KHI2 (space group C2/m) / ML-r²SCAN / birefringence 0.340
Mg2MoO4(TeO3) (space group P21) / ML-r²SCAN / birefringence 0.054
rhombohedral Cd$_{6}$FeMn$_{2}$O$_{14}$ (space group R3m, #160) / ML-HSE / birefringence 0.185
rhombohedral BaBr$_{4}$O$_{12}$Pd (space group R$\bar{3}$, #148) / ML-r²SCAN / birefringence 0.099